CoIrB (space group F-43m) by ML-r2SCAN meta-GGA → Drude plasma frequency 6.86 eV